Estimates, from a fitted model

For each compound: ML-estimated bulk modulus [GPa]; ML-estimated volume per atom [Å³]; ML-estimated thermal conductivity [W/(m K)]; ML-estimated temperature of fusion [kelvin]; ML-estimated highest optical phonon frequency [cm⁻¹]
RbSe: 16.3 39.7 0.84 883 221
PbGdO2I: 49.2 22.1 1.13 1527 517
LaO (lanthanum monoxide): 129 17.13 42.8 2674 304
ZnBr₂O₆: 20.8 14.84 1.67 538 880
RbMnCl₃ (rubidium trichloromanganate): 24.1 26.5 1.17 893 264
Sb7C3: 39.9 22.1 8.1 873 692
Sr₃RbBr₂F₅: 45.0 20.9 1.09 1249 364
Al₅Gd₃La₂O₁₅: 190 10.67 5.1 2221 778
Tm2AlTlO5: 125 13.75 1.95 1791 756
CoTiS₃: 64 16.95 2.77 1346 382
RuGe2: 169 15.29 6.1 1514 311
GeFe4B12O24: 191 8.50 7.5 1422 1278
Sn₂CuK₄Br₁₄: 13.2 32.6 0.55 612 241
Ta₃Al₂C: 223 14.54 7.8 2321 704
In₀.₅₃₉Nb₂.₉₅Zr₀.₀₅Te₄: 74 24.7 1.49 1647 273
Ni0.765Au0.085V2Se4: 81 18.12 2.09 1299 310
CeN₂: 175 12.97 10.9 2171 867
Gd4Au2S9: 72 21.7 1.45 1524 368
Ba₄NdAs₁₂: 40.5 27.3 0.76 1384 264
Mg2Eu0.04Fe0.96H6 (space group Fm-3m): 73 7.49 3.85 1143 1950
Ti₀.₈Ta₀.₂C: 260 10.57 38.2 3365 702
HClO₄: 12.3 12.62 2.03 246 2243
ZrF₂ (zirconium(II) fluoride): 85 13.06 7.0 1421 472
ZnHO₂: 54 10.33 6.0 937 3074